Estimated by a model fitted to DFT

## wurtzite aluminum nitride [P6₃mc], S–Na complex (S_N–Naᵢ)
surrogate HSE06 results
remark: shallow levels aren't counted
ε(+/0) − Ev: 4.81 eV

## monoclinic zirconium oxide [P2₁/c], Nb–Ta complex (Nb_Zr–Ta_Zr)
surrogate HSE06 results
remark: shallow levels aren't counted
ε(+/0) − Ev: 4.23 eV

## diamond cubic silicon, Pd–Pt complex (Pd_Si–Pt_Si)
estimated HSE06 results
remark: shallow levels aren't counted
ε(2+/+) − Ev: 0.06 eV

## hexagonal lanthanum(III) oxide, Y–Cu complex (Y_La–Cuᵢ)
surrogate HSE06 results
remark: shallow levels aren't counted
ε(+/-) − Ev: 4.53 eV

## wurtzite zinc(II) oxide, Ti–K complex (Ti_Zn–Kᵢ)
ML-estimated HSE06 results
remark: shallow levels aren't counted
ε(2+/+) − Ev: 2.34 eV

## beta-Si3N4 [P63/m], Mg on Si's site next to interstitial Fe
estimated HSE06 results
remark: shallow levels aren't counted
ε(-/2-) − Ev: 4.55 eV

## monoclinic HfO2 [P21/c], P on Hf's site next to interstitial F
ML-predicted HSE06 results
remark: shallow levels aren't counted
ε(2+/+) − Ev: 0.29 eV

## 4H-SiC [P63mc], Al on C's site next to Al on Si's site
estimated HSE06 results
remark: shallow levels aren't counted
ε(+/0) − Ev: 0.85 eV

## alpha-aluminium oxide [R3̄c], Be–Na complex (Be_Al–Na_Al)
surrogate HSE06 results
remark: shallow levels aren't counted
ε(2+/+) − Ev: 0.3 eV

## rutile (titania), Ag–Y complex (Ag_Ti–Y_Ti)
surrogate HSE06 results
remark: shallow levels aren't counted
ε(+/0) − Ev: 0.32 eV

## alpha-quartz silicon dioxide [P3₂21], Ag–Al complex (Ag_Si–Al_Si)
surrogate HSE06 results
remark: shallow levels aren't counted
ε(3-/4-) − Ev: 5.23 eV

## cassiterite (stannic oxide), Te–Ni complex (Te_O–Niᵢ)
ML-estimated HSE06 results
remark: shallow levels aren't counted
ε(6+/4+) − Ev: 0.09 eV

## wurtzite GaN [P63mc], Hf on Ga's site next to interstitial vanadium (V, which isn't a vacancy)
estimated HSE06 results
remark: shallow levels aren't counted
ε(3+/2+) − Ev: 1.53 eV

## cubic yttrium(III) oxide, B–Sc complex (B_Y–Sc_Y)
estimated HSE06 results
remark: shallow levels aren't counted
ε(-/2-) − Ev: 5.24 eV

## zircon (ZrSiO₄), La–Nb complex (La_Zr–Nb_Si)
surrogate HSE06 results
remark: shallow levels aren't counted
ε(-/2-) − Ev: 5.75 eV

## cubic gallium(III) arsenide, Se–vacancy complex (Se_As–V_Ga)
ML-predicted HSE06 results
remark: shallow levels aren't counted
ε(-/2-) − Ev: 0.45 eV

## rhombohedral lanthanum aluminum oxide [R3̄c], Ga–N complex (Ga_O–N_O)
estimated HSE06 results
remark: shallow levels aren't counted
ε(2+/0) − Ev: 2.93 eV

## HfZrO4 [Pc], La on Hf's site next to Lu on Hf's site, an ordered alloy
ML-HSE06 results
remark: shallow levels aren't counted
ε(2+/+) − Ev: 0.44 eV

## wurtzite beryllia, I–Zn complex (I_O–Zn_Be)
surrogate HSE06 results
remark: shallow levels aren't counted
ε(3+/2+) − Ev: 0.31 eV

## 2H-MoS2 [P63/mmc], C on S's site next to interstitial N
estimated HSE06 results
remark: shallow levels aren't counted
ε(+/0) − Ev: 0.3 eV

## rutile germanium oxide [P4₂/mnm], Cu–Li complex (Cuᵢ–Liᵢ)
surrogate HSE06 results
remark: shallow levels aren't counted
ε(+/0) − Ev: 3.54 eV

## hafnon (hafnium orthosilicate), B–S complex (B_Si–S_O)
surrogate HSE06 results
remark: shallow levels aren't counted
ε(3+/+) − Ev: 1.75 eV

## β-gallia, Cd–O complex (Cd_Ga–Oᵢ)
ML-estimated HSE06 results
remark: shallow levels aren't counted
ε(+/0) − Ev: 0.74 eV

## IGZO [P2/m], Ag–Ag complex (Ag_In–Ag_Zn), ordered alloy
estimated HSE06 results
remark: shallow levels aren't counted
ε(2-/3-) − Ev: 1.84 eV